Machine-learning estimates for known or invented materials

Rb6Ca2Zn3GeCl18 (No. 225)
functional: ML-HSE06 hybrid DFT
predicted band gap E_g: 4.11 eV

SrO2 (Pa-3), (100) surface
functional: ML-r2SCAN meta-GGA
IP: 4.04 eV

ullmannite-type BiIrS, nitrogen incorporated on the sulfur sublattice (N_S)
functional: ML-r2SCAN with HSE06 band edges
remark: further charges may be stable
acceptor ionization energy (0/-): 0.61 eV

IrPt4Zn5 intermetallic (No. 123)
functional: ML-r2SCAN meta-GGA
K_0: 205 GPa

Cu(001) on CaCO3(10−14) (calcite structure)
functional: ML-r2SCAN+rVV10 with HSE06 band edges
electron injection barrier: 3.50 eV

CuNiAlF6 (P-31c)
functional: ML-r2SCAN+U
remark: without LO-TO splitting
maximum zone-center phonon frequency (no LO-TO splitting): 602 cm⁻¹

K2CdTe (Cmcm)
functional: ML-r2SCAN meta-GGA
m_h*: 0.88 mₑ

CuZnTa intermetallic (No. 216), (111) surface plane
functional: ML-BEEF-vdW, on RPBE's structures
H adsorption energy (BEEF-vdW): -0.76 eV

Zr4AlN2 (Cmcm), (023) surface
functional: ML-r2SCAN meta-GGA
surface energy σ: 1.91 J/m2

Co3Nb2MoC6 (R3m)
functional: ML-r2SCAN meta-GGA
heat of formation: -0.02 eV atom⁻¹

Sr2Pt3O8 (strontium platinum oxide) (No. 12), (100) surface plane
functional: an ML model of the study of adsorption in HSE06 (starting from r2SCAN's structures)
E_ads(H) from HSE06: -0.13 eV

Cu2B2Se3S (C2)
functional: ML-r2SCAN meta-GGA
ε(0): 9.6

GdIn4CuSiPt3(11-26) surface (No. 160)
functional: ML-r2SCAN meta-GGA
work function Φ: 4.11 eV

1L-MoSSe (Se side down) on a Cu3Au(111) electrode
functional: ML-r2SCAN+rVV10
unrelaxed work of separation W_sep: 0.75 J/m2

KAlP2S5(110) surface (No. 1)
functional: ML-r2SCAN meta-GGA
surface energy σ: 0.22 J/m2

TiSn7O16 (Immm)
functional: ML-HSE06 hybrid DFT
ε(0): 14.6